Estimates, from a fitted model

Each compound, then its ML-estimated lattice constant c [ångströms]
Al4 Ce1 (I4/m, #87): 6.87
Ca1 Dy1 O6 W1 (P-31c, #163): 7.55
I3 O24 Sb1 (R3m, #160): 13.81
RbBa4Bi3O (I4/mcm): 13.79
Ba1 Pb2 Zn2 (P4/nmm, #129): 12.07
Fe0.41Pd0.59 (P4/mmm, #123): 5.39
CsMg4As3 (P4/mmm): 9.84
Ge1 Nb1 Ru1 (P-62m, #189): 3.730
Ag1 Cl1 H6 O7 (P63mc, #186): 7.60
Al4 Sr1 Y2 (P4/ncc, #130): 11.01
Cu1 F6 K1 Li2 (I4/mmm, #139): 12.10
Rh3 Y5 (I4/mcm, #140): 8.94
LiCo0.78Al0.22O2 (R-3m, #166): 16.07
As1 La1 Se2 Te1 (R3m, #160): 18.29
Al1 Ba1 Fe1 (P4/nmm, #129): 10.72
As3 Bi1 O12 Y2 (P63/m, #176): 9.24
Ca1 F1 I1 (P4/nmm, #129): 8.56
InIr2O (P6222): 7.91
Co8 Cu1 Ge4 Sm1 (I4/mcm, #140): 8.80
Cl1 Ga1 (I41/amd, #141): 10.12
Ge1 Li3 Na1 S4 (I41/a, #88): 9.74
HoRh3.2Ir0.8B4 (I41/acd): 10.09
Ce3 Pd1 Sb5 (P63/mcm, #193): 7.33
Na0.05K0.95Au3 (I4/mcm, #140): 10.16